According to ML-r²SCAN+rVV10, tetragonal Ta4N5(100)/orthorhombic SrGd2O4(100) (remark: this method failed a lab check) has a work of separation of 1.6 J/m².

According to ML-r²SCAN+rVV10 with HSE06 band edges, the cubic BaZrO3(110)/rhombohedral Ga2O3(01-12) heterojunction has a valence offset (film less substrate) of 0.3 eV.